A fitted model's guesses for materials that may not exist.

At the ML-r²SCAN+rVV10 level, the (210) surface of TiP2 [Pnma] shows a surface formation energy of 1.34 J/m2.
According to ML-r2SCAN, the (101̄0) surface plane of Sr₄Zn₆N₇O [P3̄] has a surface formation energy of 0.96 J/m2.
At the ML-r2SCAN level, the (101̄1) surface plane of Ga₆Nb₇O₂₁ [R3̄] shows a surface formation energy of 0.63 J/m2.
At the ML-r2SCAN level, the (11-1) surface of CaZnGe2O6 [C2/c] shows a surface formation energy of 0.93 J/m2.
At the ML-r2SCAN level, the (131) surface plane of Li₈SnGe₃O₁₂ [C222] shows a surface formation energy of 1.08 J/m2.
According to ML-r2SCAN, the (110) surface plane of RbVN₂ [I4̄2d] has a surface formation energy of 1.20 J/m2.
According to ML-r2SCAN, the (01-15) surface of Ca3CdTe4 [R-3m] has a surface formation energy of 0.38 J/m2.
According to ML-r2SCAN, the (202̄1) surface plane of Ra₃CoNb₂O₉ [P3̄m1] has a surface formation energy of 0.98 J/m2.
At the ML-r²SCAN+rVV10 level, the (100) surface plane of CaMnHf₂Se₆ [Cmc2₁] shows a surface formation energy of 0.57 J/m2.
At the ML-r²SCAN+rVV10 level, the (100) surface plane of OsCl₄ [Pbca] shows a surface formation energy of 0.14 J/m2.
According to ML-r2SCAN, the (001) surface plane of Al₄Ge₃ [P4̄] has a surface formation energy of 0.92 J/m2.
According to ML-r²SCAN+U, the (011̄8) surface plane of Ce₃NpO₈ [R3̄m] has a surface formation energy of 0.96 J/m2.
At the ML-r2SCAN level, the (110) surface plane of Tl₂Cu₅Te₅ [Cmcm] shows a surface formation energy of 0.22 J/m2.
At the ML-PBEsol level, the (11-20) surface of ReB [P-6m2] shows a surface formation energy of 3.75 J/m2.
According to ML-r2SCAN, the (010) surface plane of Ba₁₀As₂Se₇ [P2₁/c] has a surface formation energy of 0.46 J/m2.
At the ML-r2SCAN level, the (211) surface plane of Co₃Cu₂Ni₃ [P4̄3n] shows a surface formation energy of 2.26 J/m2.